Estimates from a network trained on simulations for known or invented materials (not calculations)

formula	space group	method	bulk modulus [GPa]
Tl₃SnSe₃	P2₁/c	ML-r2SCAN+rVV10	23
Gd₄CoCd	F4̄3m	ML-DFT-r2SCAN	52
Mg₈Pt₂Ga	C2/m	ML-DFT-r2SCAN	59
Y₃Li₄	Immm	ML-DFT-r2SCAN	26
Co5O4	I4/m	ML-DFT-r2SCAN	165
Ag₃Zn	Pm3̄m	ML-DFT-r2SCAN	103
La6Fe8SiW2	P2/m	ML-DFT-r2SCAN	65
Ir4In3Al	P4/mmm	ML-DFT-r2SCAN	206
Ta6BTeSe10	P-6	ML-r2SCAN+rVV10	53
SrAu₅Se₃	Pnma	ML-DFT-r2SCAN	56
BaMgZr₁₂Sc₂Nb₂	P3̄m1	ML-DFT-r2SCAN	68
SiNi15Sn3Pd5	I-4m2	ML-DFT-r2SCAN	192
Ti4CrRh3	P4/mmm	ML-DFT-r2SCAN	183
CaNi₄In₆	P6̄m2	ML-DFT-r2SCAN	90
Hf₃Ti₂Zn₇	R3̄m	ML-DFT-r2SCAN	120
ScNiRuZn	Pmmm	ML-DFT-r2SCAN	158